Surrogate-model predictions for known or invented materials (not calculations).

With ML-r2SCAN, we obtain for Sc5CaAu4 in P4/mmm an E_form of -0.7 eV/atom.